ML estimates for real and hypothetical materials (not first-principles results)

Q: What does ML-r²SCAN give for LaRh2Mg4 (space group P42/mnm)?
A: The imaginary part of the dielectric constant due to interband transitions at 1 eV is 39.3.